A fitted model's guesses for materials that may not exist (not simulated directly):

crystal, symmetry, system, functional, remark, result
triclinic nickel metasilicate, "P-1, #2", "interstitial Ni (Ni_i), in the growth that favours it most", ML-r2SCAN with HSE06 band edges, further charges may be stable, formation energy with Fermi level in mid gap 2.39 eV
monoclinic CdCu2SSe3Sn, "Cm, #8", In substitutional on Cd (In_Cd), ML-hybrid DFT (HSE06), further charges may be stable, transition level above valence band (+1/0) 0.72 eV